Machine-learning estimates, not calculations

Formula  Symmetry  Case  Theory  Remark  Result
wurtzite GaN  P63mc  interstitial Be next to interstitial F  surrogate HSE06  -  binding energy E_b (Be_i•• + F_i′ → (Be_i-F_i)•, > 0 is attractive) 1.62 eV
wurtzite BeO  -  sodium-strontium pair (Na_i–Sr_Be)  surrogate HSE06  shallow levels aren't counted  charge-state transition level (+2/+1) referenced to the VBM 0.36 eV
o-HfO2  Pca21  nickel-iron pair (Ni_i–Fe_Hf)  surrogate HSE06  -  binding energy E_b (Fe_Hf′′ + Ni_i× → (Fe_Hf-Ni_i)′′, > 0 is attractive) 0.77 eV
HfZrO4  Pc  lithium-boron pair (Li_i–B_Zr), an ordered alloy  estimated HSE06  shallow levels aren't counted  charge-state transition level (+2/+1) referenced to the VBM 0.69 eV
wurtzite AlN  P63mc  nickel-iron pair (Ni_i–Fe_Al)  ML-predicted HSE06  shallow levels aren't counted  charge-state transition level (0/-1) referenced to the VBM 3.43 eV
theta-Al2O3  -  phosphorus-silver pair (P_Al–Ag_Al)  estimated HSE06  -  binding energy E_b (Fermi energy at the valence band edge, > 0 is attractive) 0.04 eV
beta-Si3N4  -  tellurium-carbon pair (Te_N–C_N)  ML-estimated HSE06  shallow levels aren't counted  charge-state transition level (+2/+1) referenced to the VBM 1 eV
zinc-blende CdTe  F-43m  C on Cd's site next to Na on Cd's site  ML-HSE06  -  binding energy E_b (C_Cd•• + Na_Cd′ → (C_Cd-Na_Cd)•, > 0 is attractive) 0.82 eV
zinc-blende SiGe  F-43m  Mn on Si's site next to interstitial vanadium (V, which isn't a vacancy), an ordered alloy  ML-estimated HSE06  shallow levels aren't counted  charge-state transition level (+1/0) referenced to the VBM 0.45 eV
c-Si  -  iron-chromium pair (Fe_i–Cr_i)  ML-estimated HSE06  -  binding energy E_b (Cr_i• + Fe_i× → (Cr_i-Fe_i)•, > 0 is attractive) 0.45 eV
alpha-quartz GeO2  -  nitrogen-cadmium pair (N_O–Cd_Ge)  estimated HSE06  shallow levels aren't counted  charge-state transition level (0/-1) referenced to the VBM 2.88 eV
hexagonal BN  -  potassium-vacancy pair (K_i–Vac_N)  ML-predicted HSE06  -  binding energy E_b (Vac_N× + K_i• → (Vac_N-K_i)•, > 0 is attractive) 1.41 eV